La2Rh4GaP3 (P-4m2) | ML-r²SCAN | colour parameter L* 72.1
Pd₂AuNi (P3) | ML-r²SCAN | ρ_calc 13.3 g/cm3
HgZnS2 (Pna21) | ML-r²SCAN | m_dh* 1.45 m₀
MgPt2Au (P4/mmm) | ML-r²SCAN | ρ_calc 16.1 g/cm3